Estimates, from a fitted model

compound | ML-estimated formation enthalpy [eV atom⁻¹]
Sm3S2 is -1.8
AlN$_3$Sc$_2$ is -1.9
B$_2$Se$_3$ (P2$_1$/c, no. 14) is -0.23
Se3Tb2 is -2.1
YbRh is -0.73
LiSr2ReS0.05N3.95 is -0.9
Ag$_3$As is 0.03
Ba$_{1.9}$Rh$_{0.1}$SeF$_2$ is -3.4
Na$_2$O$_3$Ti is -2.7
F$_2$Pt is -1.2
In$_4$Mn is -0.05
Lu$_5$Sn$_3$ is -0.75
Ni$_4$Pr$_3$Rh$_2$Si$_6$ is -0.9
BaSi$_5$ is -0.23
F$_6$MgNa$_2$ is -2.7
Cu$_2$Fe is 0.08
PdPt3 is -0.01
Eu3IO4 is -3.1
As$_2$BaO$_6$ is -2.0
Br$_{15}$Cl$_{14}$Cu$_4$Nb$_3$Rb$_6$ is -1.3
Sc$_3$Si$_5$ is -0.66
K8SeS3 is -1.3
AuV is -0.07
I$_2$O$_3$ is -0.36